ML-r2SCAN+rVV10 gives L12 CuAu<sub>3</sub> (111) on an orthorhombic platinum monogermanide (001) substrate (remark: this method failed a lab check) a W<sub>sep</sub> of 2.10 J m-2.

ML-r2SCAN+rVV10 predicts that rhombohedral ZnPdF<sub>6</sub> (01-12) on a β-Mo<sub>2</sub>N (001) substrate (remark: this method failed a lab check) has a W<sub>sep</sub> of 3.53 J m-2.

ML-r2SCAN+rVV10 predicts that chalcopyrite silver indium telluride (001) on a tetragonal silver indium sulfide (101) substrate (remark: this method failed a lab check) has a W<sub>sep</sub> of 0.79 J m-2.

ML-r2SCAN+rVV10 gives tetragonal Ti<sub>3</sub>Ge (100) on a CuGa<sub>2</sub> (110) (I4/mcm) substrate (remark: this method failed a lab check) a W<sub>sep</sub> of 3.05 J m-2.

ML-r2SCAN+rVV10 gives F-43m GaP(110) on P42/mnm CoGa3(001) (remark: this method failed a lab check) a W<sub>sep</sub> of 1.60 J m-2.

ML-r2SCAN+rVV10 gives P-3m1 HfS2(0001) on P213 CoSi(110) (remark: this method failed a lab check) a W<sub>sep</sub> of 0.49 J m-2.

ML-r2SCAN+rVV10 predicts that hexagonal tantalum diboride (0001) on an orthorhombic Pd<sub>7</sub>Se<sub>4</sub> (010) substrate (remark: this method failed a lab check) has a W<sub>sep</sub> of 3.95 J m-2.

ML-r2SCAN+rVV10 predicts that orthorhombic YGe (001) on a tetragonal tin monoxide (001) substrate (remark: this method failed a lab check) has a W<sub>sep</sub> of 0.63 J m-2.